Machine-learning estimates, not calculations

| Crystal | Symmetry | System | Theory | Remark | Result |
|---|---|---|---|---|---|
| monoclinic ZrO2 | P21/c | Mg on Zr's site next to interstitial Be | estimated DFT-HSE06 | shallow levels aren't counted | E$_{CBM}$ - E(0/-2) 0.36 eV |
| tetragonal TiSrO$_{3}$ | - | barium atom occupying a titanium lattice site neighboring a boron atom occupying a titanium lattice site | ML-DFT-HSE06 | shallow levels aren't counted | E$_{CBM}$ - E(-1/-2) 1.76 eV |
| monoclinic HfO$_{2}$ | - | sulfur atom occupying an oxygen lattice site neighboring a nickel atom occupying a hafnium lattice site | ML-DFT-HSE06 | shallow levels aren't counted | E$_{CBM}$ - E(0/-2) 2.91 eV |
| zincblende SiC | - | nickel interstitial neighboring a titanium atom occupying a silicon lattice site | ML-estimated DFT-HSE06 | shallow levels aren't counted | E$_{CBM}$ - E(+2/+1) 2.06 eV |
| zincblende GaP | - | gallium vacancy defect neighboring a selenium atom occupying a phosphorus lattice site | ML-estimated DFT-HSE06 | shallow levels aren't counted | E$_{CBM}$ - E(0/-1) 1.76 eV |
| α-Al$_{2}$O$_{3}$ | #167 | oxygen vacancy defect neighboring a scandium atom occupying an aluminum lattice site | surrogate DFT-HSE06 | shallow levels aren't counted | E$_{CBM}$ - E(0/-1) 1.22 eV |
| β-Si$_{3}$N$_{4}$ | - | sodium atom occupying a silicon lattice site neighboring a germanium atom occupying a silicon lattice site | surrogate DFT-HSE06 | shallow levels aren't counted | E$_{CBM}$ - E(-2/-3) 3.18 eV |
| fluorite CeO$_{2}$ | - | scandium atom occupying a cerium lattice site neighboring a scandium atom occupying a cerium lattice site | ML-predicted DFT-HSE06 | shallow levels aren't counted | E$_{CBM}$ - E(0/-2) 2.33 eV |
| B1 MgO | - | vanadium interstitial neighboring a copper interstitial | ML-DFT-HSE06 | shallow levels aren't counted | E$_{CBM}$ - E(+1/0) 1.09 eV |
| zincblende GaAs | - | iodine atom occupying an arsenic lattice site neighboring a hafnium atom occupying a gallium lattice site | estimated DFT-HSE06 | shallow levels aren't counted | E$_{CBM}$ - E(+1/0) 0.08 eV |
| diamond cubic Si | - | carbon interstitial neighboring substitutional barium | ML-estimated DFT-HSE06 | shallow levels aren't counted | E$_{CBM}$ - E(+1/0) 0.75 eV |
| cubic Sc$_{2}$O$_{3}$ | #206 | silicon atom occupying an oxygen lattice site neighboring a sodium atom occupying a scandium lattice site | estimated DFT-HSE06 | shallow levels aren't counted | E$_{CBM}$ - E(+4/+2) 3.18 eV |